Estimated by a model fitted to DFT

{"formula": "elemental silicon (Si)", "case": "substitutional platinum dopant neighboring an interstitial iron atom", "xc": "surrogate hybrid DFT (HSE06)", "binding energy (Pt_{Si}[0] + Fe_{i}[+] -> (Pt_{Si}-Fe_{i})[+], isolated defects minus complex) [eV]": 0.71}
{"formula": "alpha-quartz GeO2", "sg": "P3121", "case": "N on O's site next to interstitial C", "xc": "surrogate hybrid DFT (HSE06)", "binding energy (N_{O}[-] + C_{i}[+] -> (N_{O}-C_{i})[0], isolated defects minus complex) [eV]": 2.72}